Machine-learning estimates for known or invented materials (not simulated directly)

Ti3VC2Sb2 in P3m1, (0001) surface by ML-RPBE → CO adsorption energy (RPBE) -1.5 eV
amorphous 27.4Al₂O₃–39.5GeO₂–33.1SiO₂ (mol%) by ML-DFT (r2SCAN) (remark: a learned potential made the glass) → ε(0) 6.4
monoclinic indium tantalate in No. 13, (010) surface plane by ML-DFT (r2SCAN) → ionisation energy 7.2 eV
hexagonal strontium sulfide in No. 194, (0001) surface plane by ML-RPBE → DFT-RPBE adsorption energy E_ads of S 0.5 eV
SrS(100) on an InGaAs₂(001) [zincblende (100)] substrate by ML-r²SCAN+rVV10 (remark: this method failed a lab check) → work of separation W_sep 0.8 J/m²
tetragonal Li₃Cd₄VS₈ in No. 81, (120) surface plane by ML-r²SCAN+rVV10 → surface energy per unit area 0.5 J/m²
BL NiGa₂S₄ by ML-r²SCAN+rVV10 (remark: this method failed a lab check) → ideal work of separation 0.27 J/m²
Al8As7P in F-43m, P on Al's site by ML-hybrid DFT (HSE06) (remark: further charges may be stable) → (+/0) CTL above the VBM 1.3 eV
PtSi64 in R-3m, interstitial H by an ML model of the study of a defect (r²SCAN, against HSE06's band edges) (remark: further charges may be stable) → defect formation energy (DFE) with E_F at the center of the band gap, under defect-favoring growth conditions 1.5 eV
Rh-doped Ni at 650 K by ML-DFT (r2SCAN) → segregation free energy at grain boundaries (ΔF_seg) -0.2 eV
amorphous 56TiO₂–23SiO₂–21ZrO₂ (mol%) by ML-r²SCAN+rVV10 (remark: a learned potential made the glass) → formation energy per atom -3.3 eV per atom
cubic barium selenide in No. 225, Br-for-Se substitution by ML-hybrid DFT (HSE06) (remark: further charges may be stable) → (0/−) CTL above the VBM 3.2 eV
AgMgYTe3 in Cm, neutral Ag vacancy, Ag-rich by ML-DFT (r2SCAN) → energy of formation 0.5 eV
orthorhombic Y₂Zr₃Sn₃ in No. 47 by ML-DFT (r2SCAN) → rigidity modulus 45 GPa
amorphous Te13Si51S36 by ML-r²SCAN+rVV10 (remark: a learned potential made the glass) → mass density (ρ) 2.7 g/cc
GaP(001) with a CrB overlayer by ML-r²SCAN with HSE06 band edges (remark: this method failed a lab check) → n-type barrier height 1.1 eV
Cs₂SnCl₆(111) with a Mg₂Ge(111) overlayer by ML-r²SCAN+rVV10 with HSE06 band edges → valence band lineup (Mg₂Ge measured from Cs₂SnCl₆) 3.5 eV
β-Al₀.₂₅In₀.₂₅Ga₁.₅O₃–β-Ga₁.₅Al₀.₅O₃ heterointerface, (010) orientation, at the in-plane lattice constant of β-Al₀.₇₅Ga₁.₂₅O₃ by an ML model of a dielectric-dependent hybrid + spin-orbit coupling (remark: this method failed a lab check) → valence band lineup (β-Al₀.₂₅In₀.₂₅Ga₁.₅O₃ measured from β-Al₀.₅Ga₁.₅O₃) 0.0 eV
amorphous La₀.₅₆Y₀.₄₄O₁.₃₆₉N₀.₀₈₇ by ML-r²SCAN+rVV10 (remark: a learned potential made the glass) → formation energy per atom -3.6 eV per atom
C8H10INO in P-1 by ML-r²SCAN+rVV10 → effective mass of a hole (m*_h) 6 m0
triclinic Cs₃Bi(BO₃)₂ in No. 1 by ML-DFT (r2SCAN) → estimated E_gap 3.8 eV
rhombohedral CaTi in No. 166, (0001) surface plane by ML-DFT (r2SCAN) → energy of hydrogen adsorption with the regularized-restored SCAN (r²SCAN) functional -0.8 eV
Pb₀.₅Sr₀.₅ZrO₃–BiLuO₃ heterointerface, (001) orientation, at the in-plane lattice constant of SrTiO₃ by an ML model of a dielectric-dependent hybrid + spin-orbit coupling (remark: this method failed a lab check) → conduction band lineup (BiLuO₃ measured from Sr₀.₅Pb₀.₅ZrO₃) -0.4 eV
orthorhombic HgCuPaS₃ in No. 63 by ML-r²SCAN+rVV10 → conduction-band effective mass 7 m0